# Learned estimates of DFT results (not first-principles results)

[ML-r2SCAN] ordered Ba3Mo0.5W1.5O9 in R-3c: valence-band hole effective mass = 6.6 m_e